Approximate values from a learned model (not calculations)

ML-r²SCAN predicts that In₅Rh₂Co₈Ti₅ (R-3m, #166) has a C_abs/V of a small sphere in water (400–700 nm) of 8.83 μm²/μm³.
ML-r²SCAN gives Zr₈Ga₂BSb₂Pd₂ (Cm, #8) a bandwidth of hyperbolic dispersion of 0.000 eV.
ML-r²SCAN gives Ca₃N₄Ga₄ (Immm, #71) an E_coh per atom of 4.07 eV atom⁻¹.
ML-r²SCAN gives TaTi₂Si₆ (C222, #21) a real part ε_1 of the complex permittivity for 633 nm light of 12.1.
ML-r²SCAN gives GaZr₂La (P4/nmm, #129) a fraction of incident sunlight absorbed by an opaque specimen of 38.3 %.
ML-r2SCAN+U gives ZnMg₂F₆ (P4₂/mnm, #136) a maximum phonon frequency of 603 cm-1.
ML-r²SCAN gives Ni₁₃Co₁₆Nd₆Ge₅ (R3m, #160) a Young's modulus of 151 GPa.
ML-r²SCAN predicts that GaNi₂La₃ (P-3, #147) has a stiffness coefficient c13 of 39 GPa.
ML-r2SCAN+rVV10 predicts that CaLi₂Te₂ (Ibam, #72) has a constant-volume specific heat capacity at 298 K of 0.374 J/g·K.
ML-r2SCAN+rVV10 and r2SCAN predicts that In₄BeSe₇ (C2, #5) has an intensity of the strongest IR band of 492 km/mol.
ML-r²SCAN predicts that Pt₉VAl₆MgBa (I4/mmm, #139) has a Poisson's ratio of 0.303.
ML-r2SCAN+rVV10 shifted to the HSE06 gap predicts that SrRaTe₂ (R-3m, #166) has a static index of refraction (electronic only) of 2.32.
ML-r2SCAN+rVV10 predicts that the ordered BaTe₀.₂₅Se₀.₇₅(210) surface (P-43m, #215) has an azimuthally averaged tensile surface stress of 0.32 N/m.
ML-r²SCAN predicts that Nb₄Ni₄Rb₃O₂ (I4/mmm, #139) has an ε″ (interband, 5 eV) of 4.75.
ML-r²SCAN gives ScAg2Al5 (Pmma) an ε″ (interband, 0.5 eV) of 61.
ML-r2SCAN with spin–orbit coupling predicts that C₁₅I₉F₂BrO₃ (P-1, #2) has a spin splitting of the conduction band of 0.0 meV.
ML-r2SCAN+rVV10 gives LaAgO₂ (R-3m, #166) a calculated density of 6.03 g/cm3.
ML-r2SCAN+rVV10 shifted to the HSE06 gap gives CSe (P2₁2₁2₁, #19) a static index of refraction (electronic only) of 2.37.
ML-r2SCAN+rVV10 shifted to the HSE06 gap predicts that Rb₂SeO₂ (Cmc2₁, #36) has a real refractive index (589 nm) of 1.76.
ML-r2SCAN shifted to the HSE06 gap predicts that TiON (I41/a) has a lowest photon energy with direct absorption coefficient α_dir ≥ 1 μm⁻¹ of 2.30 eV.
ML-r²SCAN predicts that Mg₂Te₈Sn (C2/m, #12) has an ε″ (interband, 1 eV) of 30.9.
ML-r2SCAN shifted to the HSE06 gap gives Ag₃B₅O₉ (P-6m2, #187) a Δn at 589 nm of 0.037.
ML-r²SCAN predicts that TiInAl (Cmcm) has a stiffness coefficient c66 of 68.6 GPa.
ML-HSE predicts that CdCu₂SiTe₄ (I-4, #82) has an estimated direct gap E_g^dir of 1.48 eV.